We used a machine-learned model to estimate what the named method would give for every value below; these are not calculations or measurements. Some random noise has been added.

If ML-HSE06 is used for interstitial Hf trapped by the vacancy-dopant cluster Al2V in Ge (Fd-3m), the resulting attachment energy (one extra neutral interstitial joining a neutral cluster, positive if bound) is 2.6 eV.
The short answer is that the ML-HSE06 capture energy (drop in energy on adding one neutral interstitial to the neutral cluster) for interstitial Mn added to a single NV defect in silicon is about 3.7 eV.
Modelling S at an interstitial site and an interstitial Pd atom on neighbouring sites in silicon with ML-HSE06, one finds that the defect-pair binding energy (all species neutral, positive for attraction) is 0.7 eV.
With exchange and correlation described by ML-HSE06, the pair binding energy (neutral charge states, negative if unbound) for Pt at a site normally held by Si and the Ga_Si substitutional defect in adjacent positions in the Si lattice is about 0.0 eV.
We report the ML-HSE06 pairwise binding energy for the Mg-on-Si substitution as a nearest neighbour of a single Li atom replacing Si in Si (Fd-3m) (remark: all defects neutral) as 2.5 eV.
The ML-HSE06 prediction for the trapping energy (energy released when the neutral cluster binds one more neutral interstitial) of an extra Cu atom between lattice sites added to a monovacancy with one B substituted in its first shell in germanium is 3.69 eV.
Here the attachment energy (one extra neutral interstitial joining a neutral cluster, positive if bound) for germanium containing the Co interstitial attached to a monovacancy with one S substituted in its first shell is given by ML-HSE06 as 3.3 eV.
If ML-HSE06 is used for the Li_i defect directly beside the La_Ge substitutional defect in germanium, the resulting defect binding energy (pair and separate parts all uncharged, positive means bound) is 1.6 eV.
Estimated pair binding energy for an extra Ti atom between lattice sites directly beside Y occupying one Ge site in germanium (remark: all defects neutral) (ML-HSE06): 2.01 eV.
For a pair of adjacent defects in SiGe (F-43m) comprising the Br_Si substitutional defect and vanadium substituting for Si, we find the ML-HSE06 pair stabilization energy (energy saved by combining two neutral defects into a neutral complex) to be 1.53 eV.
This section concerns the Sn_Ge substitutional defect and Cr at an interstitial site on neighbouring sites in SiGe, whose pair binding energy (neutral charge states, negative if unbound) in ML-HSE06 is about 0.0 eV.
What does ML-HSE06 give for the neutral binding energy (referenced to the two isolated neutral defects, positive if pairing is favoured) of the nearest-neighbour configuration of a substitutional Ba atom and the Ni-on-Si substitution in Si? 1.8 eV.
